Machine-learning estimates, not calculations

zinc blende BAs, diffusion of interstitial Hf, q=+1 by ML-predicted r²SCAN => migration barrier 2.78 eV
m-HfO2, O interstitial next to Hf-site Mn (O_{i}–Mn_{Hf}) by estimated HSE => binding energy of the complex for Mn_{Hf}^3- + O_{i}^2- ⇌ (Mn_{Hf}–O_{i})^5- (positive = bound) -0.79 eV
diamond cubic Si, Na interstitial next to the F interstitial (Na_{i}–F_{i}) by surrogate HSE (remark: shallow levels aren't counted) => (2+/0) thermodynamic transition level above the valence band edge 0.32 eV
InGaZnO4 (P2/m), missing O atom next to Zn-site Sn (v_{O}–Sn_{Zn}), ordered mixed crystal by ML-predicted HSE (remark: shallow levels aren't counted) => (4+/2+) thermodynamic transition level above the valence band edge 1.11 eV
wurtzite ZnO (P63mc), B on Zn's site next to Sc on Zn's site by ML-HSE => binding energy of the complex for neutral pair from neutral constituents (positive = bound) -0.31 eV
4H-SiC, Si-vacancy-assisted migration of Si-site Mo, q=+3 by estimated r²SCAN => migration barrier 4.95 eV
wurtzite GaN, Ga-vacancy-assisted migration of Ga-site Li, q=-5 by ML-estimated HSE => migration barrier 1.93 eV
2H-AlN, Co interstitial next to Al-site Sc (Co_{i}–Sc_{Al}) by estimated HSE (remark: shallow levels aren't counted) => (1+/0) thermodynamic transition level above the valence band edge 4.32 eV
Si2N2O (Cmc2_1), Si-site Zr next to O-site F (Zr_{Si}–F_{O}) by surrogate HSE (remark: shallow levels aren't counted) => (1+/1-) thermodynamic transition level above the valence band edge 3.76 eV
C (Fd-3m), F on C's site next to S on C's site by estimated HSE (remark: shallow levels aren't counted) => (0/1-) thermodynamic transition level above the valence band edge 3.46 eV
rhombohedral perovskite LaAlO3, La-site Sc next to O-site F (Sc_{La}–F_{O}) by ML-predicted HSE (remark: shallow levels aren't counted) => (2+/1+) thermodynamic transition level above the valence band edge 0.08 eV
monoclinic ZrO2, missing O atom next to a missing O atom (v_{O}–v_{O}) by ML-estimated HSE => binding energy of the complex for v_{O}^2+ + v_{O}^2+ ⇌ (v_{O}–v_{O})^4+ (positive = bound) -0.45 eV